{"compound": "monoclinic WTa7Na7O17", "space_group": "No. 15", "method": "ML-GW (G₀W₀@r2SCAN)", "predicted direct band gap with SOC [eV]": 2.2}
{"compound": "orthorhombic AgYCs2Cl6", "space_group": "No. 62", "method": "ML-HSE06 hybrid DFT", "predicted direct band gap with SOC [eV]": 5.3}
{"compound": "KLaO2", "space_group": "C2/c", "method": "ML-HSE06 hybrid DFT", "predicted direct band gap with SOC [eV]": 5.2}
{"compound": "monoclinic Ga2Bi2SrO7", "space_group": "No. 5", "method": "ML-HSE06 hybrid DFT", "predicted direct band gap with SOC [eV]": 4.3}